Surrogate-model predictions

## film of tetragonal Zr3Te(100) on cubic CdF2(110)
surrogate r²SCAN+rVV10 results
remark: this method failed a lab check: work of separation
W_sep: 2.48 J m⁻²

## R-3m Bi2Te3(0001) on Pnma K2SO4(100)
surrogate r²SCAN+rVV10 results
W_sep: 0.16 J m⁻²

## film of hexagonal WN(0001) on rhombohedral NaScO2(10-14)
surrogate r²SCAN+rVV10 results
remark: this method failed a lab check: work of separation
W_sep: 1.61 J m⁻²

## film of orthorhombic LaGaO3(100) on monoclinic Ga2Se3(010)
surrogate r²SCAN+rVV10 results
W_sep: 1.1 J m⁻²

## film of tetragonal TiSb2(110) on tetragonal FePt(100)
surrogate r²SCAN+rVV10 results
W_sep: 3.42 J m⁻²

## film of cubic SrMg(100) on cubic Ge(111)
surrogate r²SCAN+rVV10 results
remark: this method failed a lab check: work of separation
W_sep: 2.1 J m⁻²

## F-43m GaN(110) on Fm-3m Li3Sb(100)
surrogate r²SCAN+rVV10 results
W_sep: 1.98 J m⁻²

## film of cubic MgPd(100) on TaN(11-20) (P-6m2)
surrogate r²SCAN+rVV10 results
W_sep: 3.19 J m⁻²

## film of rhombohedral NaTmS2(10-14) on rhombohedral NaHoS2(10-14)
surrogate r²SCAN+rVV10 results
W_sep: 1.31 J m⁻²

## P3121 Te(10-10) on P-3m1 CaMg2Bi2(10-11)
surrogate r²SCAN+rVV10 results
W_sep: 0.38 J m⁻²

## film of hexagonal CdBr2(0001) [4H polytype] on tetragonal MgGeAs2(110)
surrogate r²SCAN+rVV10 results
W_sep: 0.15 J m⁻²

## P42/mnm FeF2(001) on Fm-3m Na2O(111)
surrogate r²SCAN+rVV10 results
W_sep: 1.43 J m⁻²

## film of orthorhombic As2SO6(001) on TiO2(100) (P42/mnm)
surrogate r²SCAN+rVV10 results
W_sep: 0.42 J m⁻²

## P42/mnm Ti2N(110) on P63mc GaN(10-10)
surrogate r²SCAN+rVV10 results
remark: this method failed a lab check: work of separation
W_sep: 3.02 J m⁻²

## film of cubic Ir(111) on hexagonal WSe2(0001)
surrogate r²SCAN+rVV10 results
remark: this method failed a lab check: work of separation
W_sep: 1.02 J m⁻²

## Zr-ended SrZrO3(101)/V(110) interface
surrogate r²SCAN+rVV10 results
remark: this method failed a lab check: a work of adhesion's change between two substrates
W_sep: 2.19 J m⁻²

## film of cubic Pt(100) on hexagonal Ti3Al(10-10)
surrogate r²SCAN+rVV10 results
W_sep: 6.36 J m⁻²

## LaInO3(100)/Cr(110) interface
surrogate r²SCAN+rVV10 results
remark: this method failed a lab check: a work of adhesion's change between two substrates
W_sep: 2.83 J m⁻²

## film of trigonal ZrS2(0001) on tetragonal SrS2(100)
surrogate r²SCAN+rVV10 results
W_sep: 0.39 J m⁻²

## film of cubic HfIr3(100) on tetragonal NbP(103)
surrogate r²SCAN+rVV10 results
W_sep: 4.72 J m⁻²

## film of monoclinic Pt3Si(110) on hexagonal Ti3AlC2(0001)
surrogate r²SCAN+rVV10 results
W_sep: 5.57 J m⁻²

## film of tetragonal PbTiO3(210) on tetragonal Bi2O2Te(103)
surrogate r²SCAN+rVV10 results
W_sep: 1.2 J m⁻²

## film of trigonal Ta2C(10-10) on tetragonal TiSb2(110)
surrogate r²SCAN+rVV10 results
W_sep: 3.43 J m⁻²

## film of TaN(10-10) (P-6m2) on cubic Co2MnGa(110)
surrogate r²SCAN+rVV10 results
W_sep: 2.64 J m⁻²

## film of cubic Rh(111) on rhombohedral RbDyS2(10-11)
surrogate r²SCAN+rVV10 results
remark: this method failed a lab check: work of separation
W_sep: 1.29 J m⁻²

## R-3 Pd20Te7(01-12) on P4/mmm CuAu(001)
surrogate r²SCAN+rVV10 results
W_sep: 2.89 J m⁻²

## P42/mnm GeO2(100) on Immm Li2PdO2(011)
surrogate r²SCAN+rVV10 results
W_sep: 0.68 J m⁻²

## film of TaN(11-20) (P-62m) on orthorhombic NiB(110)
surrogate r²SCAN+rVV10 results
W_sep: 2.37 J m⁻²

## P63/mmc Pt2Si3(0001) on Pm-3m HfRu(110)
surrogate r²SCAN+rVV10 results
W_sep: 4.01 J m⁻²

## film of orthorhombic Cr3C2(100) on orthorhombic VB(001)
surrogate r²SCAN+rVV10 results
W_sep: 5.55 J m⁻²

## Pm-3m SrTl(111) on Pm-3m ThRh3(111)
surrogate r²SCAN+rVV10 results
W_sep: 2.75 J m⁻²

## film of monoclinic SrSiO3(11-1) on tetragonal HfO2(001)
surrogate r²SCAN+rVV10 results
W_sep: 1.09 J m⁻²